At the ML-r²SCAN+rVV10 level, In and Tl on each other's sites in TlIn4Cl5 (I4/m) (charge: 0) shows an E$_{f}$ (close antisite pair) of 0.20 eV.

At the ML-r2SCAN level, largely disordered La$_{3}$Ru/a-HfSiO$_{4}$ (remark: a learned potential made the glass) shows a work of separation W$_{sep}$ without relaxation of 3.04 J/m².

At the ML-r2SCAN level, C$_{7}$H$_{13}$N$_{3}$O$_{5}$ (P2$_{1}$, no. 4) shows a clamped-ion dielectric permittivity ε(∞) of 2.50.

According to ML-r2SCAN, a neutral C vacancy in Ge2C (Fmmm) (C-rich) has a defect formation energy of 1.94 eV.

At the ML-r2SCAN level, crystalline Nb$_{3}$Zr/a-HfO$_{2}$, with 7 interfacial O atoms per nm² (remark: a learned potential made the glass; this method failed a lab check) shows an EWF of 3.75 eV.

According to ML-r2SCAN, Nb$_{3}$Rh/a-HfO$_{2}$ (remark: a learned potential made the glass; this method failed a lab check) has an EWF of 3.80 eV.

According to ML-r2SCAN, the (11-24) surface of BaPdSb (P63/mmc) has a surface energy σ of 0.68 J/m².

At the ML-r²SCAN with HSE06's shift level, melt-quenched amorphous AlSiHfO$_{x}$ (Al:Si:Hf = 51:27:22) (remark: a learned potential made the glass; this method failed a lab check) shows a predicted Tauc gap of 6.06 eV.

According to ML-r2SCAN, the neutral C vacancy (V$_\text{C}$) in titanium aluminum carbide Ti$_{3}$AlC$_{4}$ (Pm-3m, no. 221) (C-rich conditions) has a defect formation energy of -0.66 eV.

At the ML-r²SCAN+U level, Cs$_{3}$Hf$_{6}$As$_{10}$ClO$_{37}$ (P-1, no. 2) shows a predicted E$_{g}$ of 4.61 eV.

At the ML-r²SCAN+rVV10 level, melt-quenched amorphous Ge–Si–As–Se (32 at.% Ge, 25 at.% Si, 10 at.% As and 33 at.% Se) (remark: a learned potential made the glass) shows a Young's modulus (Y) of 45.8 GPa.

At the ML-GW (G0W0 from r²SCAN) level, Ag$_{2}$ZnGeSe$_{4}$ (I-4, no. 82) shows a predicted E$_{g}$ of 1.29 eV.

According to ML-r²SCAN+rVV10 with HSE06 band edges, the Co(10-10)/ML SnO contact (remark: this method failed a lab check) has an E$_{c}$ − E$_{F}$ at the interface of 1.78 eV.

According to an ML model of a learned potential, melt-quenched amorphous Si–Sb–Se (13 at.% Si, 12 at.% Sb and 75 at.% Se) has a ρ$_{mass}$ of 4.10 g/cm^3.

At the ML-HSE06 + SOC level, In0.25Ga0.75As0.1875Sb0.8125/In0.5625Al0.4375As0.75Sb0.25 on InP(110) (remark: this method failed a lab check) shows a valence band offset ΔE$_{v}$ (positive if lower in In$_{0.5625}$Al$_{0.4375}$As$_{0.75}$Sb$_{0.25}$) of 0.67 eV.

At the ML-r2SCAN level, Sr$_{28}$Zn$_{7}$Ga$_{19}$CuRh$_{6}$ (Fm-3m, no. 225) shows a free-carrier plasma frequency of 1.57 eV.

According to ML-r²SCAN with HSE06 band edges, a ZrNi contact to Ge(001) (remark: this method failed a lab check) has an E$_{c}$ − E$_{F}$ at the interface of 0.41 eV.

At the ML-r²SCAN+rVV10 level, Ca(100) [Fm-3m]/Ba$_{2}$PdF$_{6}$(100) [Cmce] (remark: this method failed a lab check) shows a W$_{sep}$ of 3.38 J/m².

At the ML-r²SCAN+rVV10 level, CaGe5P6Se17N (Pc) shows a shear modulus of 12.9 GPa.

At the ML-r²SCAN+rVV10 level, Al$_{3}$Sc(111) bonded to MoB$_{2}$(01−12) (remark: this method failed a lab check) shows a W$_{sep}$ of 3.15 J/m².

At the ML-PBEsol level, the (010) surface plane of titanium selenide Ti$_{10}$Se$_{13}$ (C2/m, no. 12) shows a workfunction of 4.43 eV.

According to ML-PBEsol, the uranium nickel antimonide U$_{3}$Ni$_{3}$Sb$_{4}$ (I-43d, no. 220) has a predicted E$_{g}$ of 0.00 eV.

According to ML-r2SCAN, a solid solution of tantalum in rhodium at a temperature of 700 K has a grain-boundary segregation free energy ΔG$_{seg}$ of -0.18 eV.

According to ML-r²SCAN+rVV10 with HSE06 band edges, the ZrN(100) [Fm-3m]/KZnF$_{3}$(100) [Pm-3m] interface (remark: this method failed a lab check) has an E$_{c}$ − E$_{F}$ at the interface of 0.52 eV.

At the ML-RPBE level, the (102) surface of Ti2CoRh (P4/mmm) shows a RPBE adsorption energy of CH$_{3}$ of 0.17 eV.

At the ML-r2SCAN level, the Mo–Nb antisite pair in niobium molybdenum oxide Nb$_{12}$MoO$_{33}$ (C2, no. 5) (charge: 0) shows an E$_{f}$ (close antisite pair) of 0.34 eV.

At the ML-r2SCAN level, crystalline Zr3LuN4 on amorphous HfSiO4 (remark: a learned potential made the glass; this method failed a lab check) shows an EWF of 3.71 eV.

According to ML-r2SCAN, Ag$_{2}$InAlSe$_{2}$S$_{2}$ (P1, no. 1) has an electron effective mass m* of 0.192 m0.

At the ML-r2SCAN level, Mg8In8IrPt6 (Pna21) shows a free-carrier plasma frequency of 4.26 eV.

According to ML-r2SCAN, K$_{2}$Co$_{2}$GeO$_{6}$ (I4/mmm, no. 139) (temperature: 300) has an average LTC at room temperature excluding isotope scattering, from r2SCAN Boltzmann transport calculations of 8.3 W m⁻¹ K⁻¹.

At the ML model of the study of adsorption in HSE06+D4 (starting from r²SCAN's structures) level, the (101) surface plane of Y-Pd-Ga compound Y$_{2}$Pd$_{2}$Ga (Immm, no. 71) shows a HSE06-D4 adsorption energy of CO of -1.78 eV.

At the ML-r²SCAN+rVV10 level, Cd(0001) bonded to VSi$_{2}$(0001) (remark: this method failed a lab check) shows a W$_{sep}$ of 1.50 J/m².